Estimated by a model fitted to DFT

- tetragonal SrTiO3, Ta-on-Sr substitution paired with a Be-on-Ti substitution: surrogate HSE06 hybrid DFT pair binding energy (positive means attraction) for neutral pair from neutral constituents 5.14 eV
- A-type La2O3, vacancy on the La sublattice paired with a W-on-La substitution: ML-HSE06 hybrid DFT pair binding energy (positive means attraction) for (W_La–V_La)^{+2} from W_La^{+3} + V_La^{-1} 0.78 eV
- rhombohedral LaAlO3, H interstitial paired with an I-on-O substitution: ML-estimated HSE06 hybrid DFT (remark: shallow levels aren't counted) E(+2/+4) - E_VBM 0.5 eV
- HfO2 (Pca21), Re on Hf's site next to Ti on Hf's site: ML-HSE06 hybrid DFT pair binding energy (positive means attraction) for (Re_Hf–Ti_Hf)^{-1} from Re_Hf^{0} + Ti_Hf^{-1} 0.16 eV